Machine-learning estimates, not calculations

Task: estimate the ML-HSE06 result for the F-N pair (F<sub>i</sub>–N<sub>i</sub>) in alpha-BeO.
Answer: association energy for F<sub>i</sub><sup>-1</sup> + N<sub>i</sub><sup>-1</sup> ⇌ (F<sub>i</sub>–N<sub>i</sub>)<sup>-2</sup> (energy cost of separating the pair) 0.2 eV

Q: What does ML-estimated HSE06 give for Fe interstitial migration in zircon-type ZrSiO<sub>4</sub> (doubly positive)?
A: The migration barrier is 0.45 eV.

Q: What does ML-estimated r2SCAN give for Co interstitial migration in monoclinic ZrO<sub>2</sub> (net charge 0)?
A: The migration barrier is 2.05 eV.

Task: estimate the ML-HSE06 result for the C-Na pair (CSn–NaSn) in cassiterite (SnO<sub>2</sub>) (remark: shallow levels aren't counted).
Answer: triple acceptor level (-2/-3) above E<sub>v</sub> 2.01 eV

Task: estimate the ML-predicted HSE06 result for a vacancy of In next to interstitial K in bixbyite In2O3 in Ia-3.
Answer: association energy for neutral pair from neutral constituents (energy cost of separating the pair) 1.93 eV

Task: estimate the ML-predicted HSE06 result for the Ga-vacancy pair (GaTi–VO) in tetragonal TiSrO<sub>3</sub> in I4/mcm.
Answer: association energy for Ga<sub>Ti</sub><sup>0</sup> + V<sub>O</sub><sup>+2</sup> ⇌ (Ga<sub>Ti</sub>–V<sub>O</sub>)<sup>+2</sup> (energy cost of separating the pair) 0.33 eV

Q: What does ML-HSE06 give for P on Ge's site next to Y on Ge's site in diamond-cubic Ge in Fd-3m?
A: The association energy for neutral pair from neutral constituents (energy cost of separating the pair) is 1.63 eV.

Q: What does surrogate HSE06 give for a complex of substitutional I and a vanadium interstitial defect in diamond cubic Si (remark: shallow levels aren't counted)?
A: The double donor level (+2/+1) above E<sub>v</sub> is 0.53 eV.

Q: What does ML-estimated r2SCAN give for F interstitial migration in 3C-SiC (singly positive)?
A: The migration barrier is 2.3 eV.

Task: estimate the estimated HSE06 result for Ni interstitial migration in cuprite Cu<sub>2</sub>O (triply positive).
Answer: migration barrier 0.73 eV

Task: estimate the estimated HSE06 result for the Al-vacancy pair (AlHf–VHf) in baddeleyite-type HfO<sub>2</sub>.
Answer: association energy for Al<sub>Hf</sub><sup>-1</sup> + V<sub>Hf</sub><sup>-2</sup> ⇌ (Al<sub>Hf</sub>–V<sub>Hf</sub>)<sup>-3</sup> (energy cost of separating the pair) 0.76 eV

Q: What does ML-predicted HSE06 give for Fe on Al's site next to interstitial H in alpha-Al2O3 in R-3c?
A: The association energy for neutral pair from neutral constituents (energy cost of separating the pair) is 3.04 eV.